Approximate values: calculated results with some random noise added.

Our approximate HSE06 estimate of the binding energy (positive if they attract) (Fermi level at the valence band's top) for a defect pair of substitutional Sn and substitutional Te in diamond cubic Si is 0.27 eV.
Method: approximate HSE06; property: binding energy (positive if they attract) (Al_Zn(+1) + Na_Zn(-1) → Al_Zn–Na_Zn(0)); structure: a defect pair of an Al substitutional on Zn and a Na substitutional on Zn in zinc-blende ZnS (F-43m, no. 216); value: 0.6 eV.
If you need the binding energy (positive if they attract) (Fermi level at the valence band's top) for a defect pair of a C substitutional on As and a Cu substitutional on Ga in zinc-blende GaAs (F-43m, no. 216) (remark: C_As–Cu_Ga(0) may not be converged), approximate HSE06 gives 0.1 eV.
Going by approximate HSE06, the binding energy (positive if they attract) (Al_Si(-1) + Cu_i(+1) → Al_Si–Cu_i(0)) for a defect pair of substitutional Al and Cu in an interstitial position in diamond cubic Si should be about 0.7 eV.
Modelling a defect pair of a Ba substitutional on Hf and a S substitutional on O in monoclinic HfO2 (remark: the host may rearrange around Ba_Hf(0)) with approximate HSE06, one finds that the binding energy (positive if they attract) (Ba_Hf(0) + S_O(+2) → Ba_Hf–S_O(+2)) is 3.60 eV.
Next is a defect pair of a C substitutional on As and a C substitutional on As in CuAu-I ordered In0.5Ga0.5As (chemically ordered alloy), where approximate HSE06 puts the binding energy (positive if they attract) (C_As(-1) + C_As(-1) → C_As–C_As(-2)) at about 0.10 eV.
Entry for a defect pair of a Nb substitutional on Ti and a Sr vacancy in antiferrodistortive SrTiO3 (remark: sensitive to the host's soft mode; the perfect host can distort, which the reference lacks; the host may rearrange around Nb_Ti–v_Sr(+2); a lower state of Nb_Ti–v_Sr(+2) may be missing; the host may rearrange around v_Sr(0)): approximate HSE06 binding energy (positive if they attract) (Nb_Ti(+1) + v_Sr(0) + h⁺ → Nb_Ti–v_Sr(+2)) = 0.2 eV.
Q: What is the approximate HSE06 binding energy (positive if they attract) (N_O(-1) + Si_Sc(-1) → N_O–Si_Sc(-2)) for a defect pair of a N substitutional on O and a Si substitutional on Sc in bixbyite Sc2O3? A: about 0.7 eV.
Checked the approximate HSE06 binding energy (positive if they attract) (Fermi level at the conduction band's bottom) for a defect pair of a Ca substitutional on Hf and a La substitutional on Hf in monoclinic HfO2 and got about 0.09 eV.
The approximate r²SCAN prediction for the binding energy (positive if they attract) (O_S(0) + v_W(0) → O_S–v_W(0)) of a defect pair of an O substitutional on S and a W vacancy in 2H-WS2 (P63/mmc, no. 194) is about 0.20 eV.
The binding energy (positive if they attract) (Ga_Al(0) + N_i(+3) → Ga_Al–N_i(+3)) obtained with approximate PBE0 for a defect pair of a Ga substitutional on Al and a N interstitial in wurtzite AlN is 0.70 eV.
Checked the approximate HSE06 binding energy (positive if they attract) (Sn_Ga(+1) + v_Ga(-3) → Sn_Ga–v_Ga(-2)) for a defect pair of a Sn substitutional on Ga and a Ga vacancy in β-Ga2O3 (C2/m, no. 12) (remark: Sn_Ga–v_Ga can rearrange into a lower defect; v_Ga can rearrange into a lower defect) and got about 1.25 eV.
Note that the approximate HSE06 binding energy (positive if they attract) (Fermi level at the conduction band's bottom) for a defect pair of a N substitutional on O and a Sc vacancy in cubic Sc2O3 is about -1.56 eV.
In the approximate PBE0 description of a defect pair of a C substitutional on Si and a S substitutional on O in α-quartz SiO2 (remark: C_Si–S_O(-2) can rearrange into a lower defect; some electrons of C_Si–S_O(-2) may be the host's own; C_Si–S_O can rearrange into a lower defect; the host may rearrange around C_Si–S_O(-2); some electrons of C_Si(-2) may be the host's own; the host may rearrange around C_Si(-2)), the binding energy (positive if they attract) (C_Si(-2) + S_O(0) → C_Si–S_O(-2)) is 1.6 eV.
Going by approximate r²SCAN, the binding energy (positive if they attract) (As_Si(+1) + Pt_Si(-1) → As_Si–Pt_Si(0)) for a defect pair of substitutional As and substitutional Pt in diamond cubic Si (Fd-3m, no. 227) should be 0.81 eV.
In approximate HSE06, the binding energy (positive if they attract) (La_Zr(+1) + Si_Hf(+1) → La_Zr–Si_Hf(+2)) associated with a defect pair of a La substitutional on Zr and a Si substitutional on Hf in ordered Hf0.5Zr0.5O2 (Pc, no. 7, chemically ordered alloy) (remark: the host may rearrange around La_Zr–Si_Hf(+2); the host may rearrange around La_Zr(+1)) is 0.81 eV.
